Estimated by a model fitted to DFT

ML-estimated r2SCAN run on GaAs, Zr interstitial carrying total charge +4, zinc-blende finished: migration enthalpy = 1.87 eV
estimated HSE06 run on Al2O3, Co(i) carrying total charge 0, corundum finished: migration barrier = 1.72 eV
ML-estimated DFT-r2SCAN run on boron arsenide (space group F4̄3m), migration of the vanadium interstitial, zinc-blende, doubly positive finished: migration barrier = 2.05 eV
surrogate r2SCAN run on ZrSiO4 (space group I41/amd), migration of interstitial Se, zircon-type, charge 0 finished: diffusion barrier = 0.41 eV
ML-predicted r2SCAN run on zinc-blende GaP, Si_Ga-V_Ga pair [-2] finished: rate-limiting migration barrier = 2.55 eV
ML-predicted r2SCAN run on ZnO (space group P63mc), Zr interstitial carrying total charge +2, wurtzite finished: activation energy for migration = 1.25 eV
ML-estimated HSE06 run on GaN (space group P63mc), diffusing Ti interstitials carrying total charge +4, wurtzite finished: diffusion barrier = 1.81 eV
estimated r2SCAN run on polar orthorhombic HfO2, interstitial Ru atom, q = +4 finished: diffusion barrier = 3.08 eV
surrogate r2SCAN run on TiC (space group Fm-3m), Pd_Ti-V_Ti pair, rock-salt finished: energy barrier for diffusion (excluding formation) = 4.73 eV
surrogate r2SCAN run on TiSi2 (space group Fddd), rhenium hopping via vacancies, C54, on Ti's site, paired with a vacancy of Ti finished: rate-limiting migration barrier = 4.53 eV
ML-predicted HSE06 run on Y2O3 (space group Ia-3), S migration by the vacancy mechanism, bixbyite, on O's site, paired with a vacancy of O, charge +2 finished: migration energy = 1.9 eV
surrogate r2SCAN run on Ga2O3 (space group C2/m), Cd_Ga–V_Ga pair in charge state -4, β-phase finished: migration barrier = 2.09 eV
surrogate r²SCAN run on ZnTe (space group F-43m, No. 216), vanadium interstitial migration, zinc-blende, triply positive finished: migration barrier = 1.03 eV
ML-r2SCAN run on diamond, 0 state of interstitial Mg finished: migration barrier = 1.99 eV
surrogate HSE06 run on SnO (space group P4/nmm), Nb on interstitial sites, q = +5, tetragonal finished: diffusion barrier = 1.33 eV
estimated r2SCAN run on Cu, vacancy-assisted Li on Cu sites (with V_Cu), fcc finished: energy barrier for diffusion (excluding formation) = 0.65 eV
estimated r2SCAN run on ZrO2 (space group P21/c), -2 state of Mo on the Zr site paired with a Zr vacancy, monoclinic finished: activation energy for migration = 3.17 eV
surrogate r2SCAN run on InP, Ba_In–V_In complex in the -4 charge state, zinc-blende finished: migration barrier = 2.2 eV
estimated r2SCAN run on SiC (space group P63mc), Ta migration by the vacancy mechanism, 4H, on C's site, paired with a vacancy of C, charge -2 finished: migration barrier = 4.14 eV
ML-HSE06 run on SiGe (space group F-43m), C on interstitial sites with charge -2, ordered zinc-blende finished: rate-limiting migration barrier = 0.9 eV
ML-estimated r2SCAN run on AlAs, Ar in interstitial configuration in charge state 0, zinc-blende finished: diffusion barrier = 1.13 eV
ML-estimated r2SCAN run on NiSi (space group Pnma), Hf migration by the vacancy mechanism, orthorhombic, on Ni's site, paired with a vacancy of Ni finished: migration barrier = 2.4 eV
ML-predicted r2SCAN run on Sc2O3 (space group Ia-3), vanadium migration by the interstitial mechanism, bixbyite, charge +5 finished: migration barrier = 2.16 eV
ML-estimated r2SCAN run on AlN (space group P63mc), -5 state of Li_Al + V_Al complex, wurtzite finished: migration barrier = 2.12 eV